| Crystal | Symmetry | Case | Theory | Remark | Result |
|---|---|---|---|---|---|
| CrSn | Pm-3m, no. 221 | (110) surface plane | ML-r2SCAN+rVV10 | - | surface energy 0.79 J/m2 |
| silicon tantalum magnesium oxide glass (Ta/(Si+Ta+Mg) = 0.35, Mg/(Si+Ta+Mg) = 0.15) | - | - | ML-r2SCAN | a learned potential made the glass | static dielectric constant 8.3 |